Estimated by a model fitted to DFT

At the ML-HSE06 level, Mg on Zr's site next to interstitial C in monoclinic ZrO2 [P21/c] shows a binding energy of the pair in charge state -2 of 0.76 eV.
According to estimated HSE06, a complex of a Be atom at an interstitial site and interstitial Na in zincite (ZnO) has a fixed-charge binding energy (q = +1) of -0.47 eV.
At the ML-HSE06 level, the Si_C-Mn_i pair in C [Fd-3m] shows a stabilization energy of the pair in Si_C(0) + Mn_i(-1) → Si_C–Mn_i(-1) of 0.88 eV.
According to ML-estimated HSE06, an extra, interstitial Na atom beside a vacancy on the Al site in wurtzite AlN [P63mc] (remark: shallow levels aren't counted) has a transition level above valence band (0/-1) of 1.68 eV.
At the estimated HSE06 level, Al in interstitial configuration in the -1 charge state in monoclinic HfO2 shows a diffusion barrier of 2.26 eV.
At the ML-predicted HSE06 level, a nearest-neighbor pair of interstitial hydrogen and germanium substituting for aluminum in cubic AlAs shows a binding energy of the pair in charge state 0 of 0.68 eV.
According to ML-r2SCAN, interstitially diffusing As in charge state +3 in Cu2O (cuprite) has an activation energy for migration of 0.82 eV.
At the estimated HSE06 level, Mo on the Ga sublattice adjacent to an extra Ga atom between lattice sites in wurtzite GaN shows a Fermi-level-dependent binding energy at the conduction band's bottom of 1.96 eV.
At the ML-estimated HSE06 level, a nearest-neighbor pair of a H interstitial and Sc substituting for Si in 4H-SiC shows a neutral binding energy of 3.55 eV.
At the ML-predicted HSE06 level, the Cl_N substitutional defect next to an interstitial H atom in BN [F-43m] (remark: shallow levels aren't counted) shows a (+3/+1) level measured from the valence band maximum of 1.87 eV.
At the surrogate HSE06 level, a nearest-neighbor pair of an extra, interstitial O atom and Ti on the Ga site in ZB GaAs shows a charge-neutral pair binding energy of 0.3 eV.
According to ML-predicted HSE06, F on O's site next to interstitial Mn in rutile TiO2 (remark: shallow levels aren't counted) has a transition level above valence band (+3/+2) of 2.26 eV.